* amorphous HfTiTaOx (Hf:Ti:Ta = 78:14:8): ML-DFT (r2SCAN) (remark: a learned potential made the glass) static dielectric constant 20.3
* Ni2FeAsO6 [No. 146]: ML-r²SCAN+U bulk modulus 208 GPa
* Li5Ca3Cu7O13 [No. 60]: ML-PBEsol+U high-frequency dielectric constant ε_∞ 6.74
* bilayer AlAgP2Te6: ML-r²SCAN+rVV10 (remark: this method failed a lab check) work of separation 0.282 J/m²
* Al0.9375Ga0.0625Sb–In0.625Al0.375As0.4375P0.5625 heterointerface, strained to InP (001): ML-HSE06 + spin-orbit coupling (remark: this method failed a lab check) conduction band offset (In0.625Al0.375As0.4375P0.5625 relative to Al0.9375Ga0.0625Sb) -0.29 eV
* Nb2ZrN [R-3m], (0001) surface: ML-DFT (r2SCAN) work function 4.24 eV
* BaB12H12 (10-10) [No. 159], from the bulk band edges: ML-hybrid DFT (HSE06) ionization potential 8.31 eV
* amorphous Cu69H31 at 1.629 g/cm³: ML-r²SCAN+rVV10 (remark: a learned potential made the glass) energy of formation ΔE_f 0.23 eV atom⁻¹
* hexagonal CaTa4O11 (11-20)/monoclinic Bi2Se3O10 (100) heterointerface: ML-r²SCAN+rVV10 with HSE06 band edges valence band offset (CaTa4O11 relative to Bi2Se3O10) 0.39 eV
* Sc6MnIn2 (11-21) [No. 189]: ML-r²SCAN+rVV10 work function 3.58 eV
* Hf [Fm-3m], dilute W solute: ML-DFT (r2SCAN) dissolution energy from the elemental solute 1.20 eV
* Ti3MoN6 (110) [No. 36]: ML-DFT (r2SCAN) ionization potential 5.97 eV
* monolayer SnS2 on PdTe2: ML-r²SCAN+rVV10 unrelaxed work of separation W_sep 0.24 J/m²
* Cu2HgGeS4 [I-42m], Ge on Cu's site: ML-r²SCAN with HSE06 band edges (remark: further charges may be stable) trap level E_t − E_v (+1/0) 1.09 eV
* C5H9NS2 [No. 62]: ML-r²SCAN+rVV10 bulk modulus 10.8 GPa
* Cu2CdGeSe3S [No. 8], Li atom occupying a Cd lattice site (Li_Cd): ML-r²SCAN with HSE06 band edges (remark: further charges may be stable) trap level E_t − E_v (0/-1) 0.03 eV
* rhombohedral Cs2O (10-14)/matlockite-type PbBrF (001) interface: ML-r²SCAN+rVV10 (remark: this method failed a lab check) work of separation 0.32 J/m²
* crystalline TcW/a-Al2O3 interface: ML-DFT (r2SCAN) (remark: a learned potential made the glass) unrelaxed work of separation 2.34 J/m²
* La3Gd2I5O15 [No. 162]: ML-DFT (r2SCAN) low-frequency dielectric constant 15.4
* Nd4MgRu (110) [No. 216]: ML-RPBE RPBE adsorption energy of H -0.81 eV
* Y3CeSe4 [Cmmm]: ML-DFT (r2SCAN) shear modulus μ 37.2 GPa
* tetragonal NbAs (101)/cubic CdSe (110) interface: ML-r²SCAN+rVV10 with HSE06 band edges (remark: this method failed a lab check) n-type Schottky barrier -0.21 eV
* amorphous SiO2/HfO2 stack with an oxide layer whose cations are 75% tungsten and 25% molybdenum: ML-DFT (r2SCAN) (remark: a learned potential made the glass; this method failed a lab check; the HfO2 is largely crystalline) V_t shift -0.211 V
* Zr3Ti3N5 [No. 151]: ML-DFT-PBEsol room-temperature resistivity 62 μΩ·cm
* amorphous As16La15Se48Si21: ML-r²SCAN+rVV10 (remark: a learned potential made the glass) density 4.42 g cm⁻³
* GeIr2Ga3 [No. 123]: ML-DFT (r2SCAN) formation enthalpy -0.25 eV atom⁻¹
* cubic SrHg (110)/rhombohedral RhF3 (0001) interface: ML-r²SCAN+rVV10 (remark: this method failed a lab check) work of separation 4.10 J/m²
* Be4SiCO8 [Cc]: an ML model of a calculation of effective masses (r²SCAN on HSE06's structure, without spin-orbit coupling) average effective mass of holes 5.2 m0
* amorphous Hf54Zr37Ti9 oxide: ML-r²SCAN+rVV10 (remark: a learned potential made the glass) density 7.55 g cm⁻³
* InCo8 [I4/mmm], (301) surface: ML-RPBE ΔE_ads(CO) at the RPBE level -1.43 eV
* RaSm2ZnO5 [No. 62]: ML-DFT (r2SCAN) shear modulus μ 63 GPa
* amorphous SiAlOx (Si:Al = 80:20): ML-DFT (r2SCAN) (remark: a learned potential made the glass) per-atom formation energy -2.93 eV atom⁻¹